All values below are estimates from a machine-learned model of what the named method would give, not calculations or measurements. Some random noise has been added.

Next is substitutional Sn next to the N interstitial (Sn_{C}–Nᵢ) in cubic C (carbon) (#227), where ML-HSE06 hybrid DFT puts the binding energy (positive if they attract) (between neutral defects) at 1.3 eV.
The ML-HSE06 hybrid DFT value of the binding energy (positive if they attract) (between neutral defects) for a missing Al atom paired with Mg substituting for La in rhombohedral lanthanum aluminate (No. 167) is about -0.2 eV.
For a system consisting of N on As's site next to Ti on Al's site in zinc-blende AlAs (F-43m), the ML-HSE06 hybrid DFT binding energy (positive if they attract) (between neutral defects) is 1.43 eV.
ML-HSE06 hybrid DFT Eb (neutral pair from neutral constituents, positive means attraction) for the sulfur-sulfur pair (S_i–S_As) in GaAs: 1.0 eV.
